Estimates, from a fitted model

ML-estimated θ_D [kelvins]:
WNb₃Se₆ | 270
GeP3S6 | 220
LaRbCs₃ICl₆ | 140
Ca2In5P5 | 300
PrSb₁₂Al₄ | 230
Ni₄.₉₂Pt₀.₀₈Sb₂ | 320
MgCu | 340
CuMn2O2P2Sr2 | 310
Hf₄Te₁₆Pd₃ | 160
Al₉V₂Sr | 490
Co₀.₈Ru₀.₂Si (#198) | 590
V₀.₉₆Mn₂.₀₄ | 460
Ni₆CoGd₂ | 300
Ti₄Y₅O₁₅ | 590
BaCr₂As₁.₆P₀.₄ | 280
Nb₀.₉Gd₀.₁ | 250
SbPRh | 420
Al₀.₁Ga₀.₉I₂ (#139) | 120
PtTaP | 300
Hg₂Eu₂Yb | 140
Rh₂S₂Sr | 300
Ta0.85Re0.15 | 280
Pt₃Y₂Ge₆ | 280
Cd₂Ge | 230
Ag₂KAs | 170
HoInSi3 | 310
YLaSSeO | 280
V₀.₃₇₂Zr₁.₄₈₈TlS₄ | 210
BaLaGaP2O9 | 420
LaGa5Co | 360
SnAg₂Y | 220
S₂₂Tc (#227) | 190